About these data: all values are estimated by a machine-learned model of the named method and are neither calculated nor measured. Some random noise has been added.

System: the As_Si substitutional defect in the interfacial region of Ir2Si/Si(111) (remark: an idealized interface); functional: surrogate DFT (r2SCAN); best-site segregation energy: -1.29 eV.
The entry for N on the Si sublattice in the interfacial region of Cr3Si/Si(110) (remark: an idealized interface) records the surrogate DFT (r2SCAN) minimum segregation energy (interface minus semiconductor interior, at the most favourable site) as -2.9 eV.
The surrogate DFT (r2SCAN) number for the interface segregation energy (lowest-energy interface site minus semiconductor bulk site) of one Cr atom in an interstitial position at the interface of Si(001) with an overlayer of Sb (remark: an idealized interface) is about -0.7 eV.
In surrogate DFT (r2SCAN), the minimum segregation energy (interface minus semiconductor interior, at the most favourable site) associated with the C_i defect at an interface site in the YGe/SiGe(001) stack (remark: an idealized interface) is -1.9 eV.
The dopant segregation energy (positive if the dopant prefers the semiconductor interior to every interface site) that surrogate DFT (r2SCAN) assigns to N on a host lattice site at the boundary between SiGe(110) and a film of Au5Sn (remark: an idealized interface) is -1.9 eV.
The value we adopt for the surrogate DFT (r2SCAN) interfacial dopant segregation energy of the B_Ge substitutional defect at the YC2/Ge(111) interface (remark: an idealized interface) is -0.4 eV.
This section concerns interstitial Fe at an interface site in the Zr0.9Y0.1O1.95/Si(001) stack (remark: an idealized interface; a learned potential made the glass), whose interface segregation energy (lowest-energy interface site minus semiconductor bulk site) in surrogate DFT (r2SCAN) is 0.0 eV.
For Ga on Si(111) with the P-on-Si substitution at the interface (remark: an idealized interface), surrogate DFT (r2SCAN) gives the best-site segregation energy (interface minus semiconductor interior) as about -1.0 eV.
